Within ML-r²SCAN, YGa2MgO in P4/mmm, no. 123 is found to have an elastic stiffness C66 of 55 GPa.

Within ML-r²SCAN, PdPtAgGa in P4mm is found to have an elastic stiffness C13 of 142 GPa.

Within ML-r2SCAN+rVV10, PtTeH in P4_2/mmc, no. 131 is found to have a ρλ along the most favorable axis of 12 ×10⁻¹⁶ Ω m².

Within ML-r2SCAN with spin–orbit coupling, Li2BaGeSSe3 in Cm, no. 8 is found to have a r²SCAN energy gap with spin-orbit interaction of 1.8 eV.

Within ML-r²SCAN, CoNi3 in Imm2 is found to have a lightness (L*) of 86.

CaRu2Sb2 in I4/mmm, no. 139 was studied in ML-r²SCAN, where its vl equals 4.6 km/s.

ZrMnFe2C in P4/mmm was studied in ML-r²SCAN, where its ε1 at 633 nm equals 8.

the Sr2TiTe2S2 (001) surface in P2_1/m, no. 11 (from the bulk band edges) was studied in ML-HSE06, where its electron affinity (EA) equals 3.1 eV.

Within ML-r2SCAN+rVV10, trigonal SrZn2As2(0001) grown on cubic GaAs(111)B, fit 2 is found to have an interface dipole (ID) of -0.2 eV.

Sr7Ti8CuRu4O34 in P3, no. 143 was studied in ML-r²SCAN, where its F_vib(1000 K) equals -223 meV per atom.

Within ML-r2SCAN+rVV10 and r2SCAN, Ba2ScAlS5 in Cmc2_1, no. 36 is found to have a vibrational frequency with the highest IR intensity of 286 cm^-1.

Within ML-r2SCAN+U+rVV10 shifted to the HSE06 gap, NaPbBiBr6 in P-31c, no. 163 is found to have an ideal solar cell efficiency for a 0.5 μm thick absorber with direct absorption only of 1 %.

Within ML-r²SCAN, Ca2Pt6GaB in R-3m, no. 166 is found to have an interband imaginary permittivity ε″ at 1 eV of 21.

ScNiCuSn in F-43m, no. 216 was studied in ML-r²SCAN, where its ρ_calc equals 7.7 g/cm³.

BaNiInO4 in Pnma was studied in ML-r2SCAN+U shifted to the HSE06 gap, where its νd equals 7.

Within ML-r2SCAN+rVV10, orthorhombic RuSb2(010) grown on distorted antiperovskite Ca3AsN(110) is found to have an interface dipole (ID) of 2.5 eV.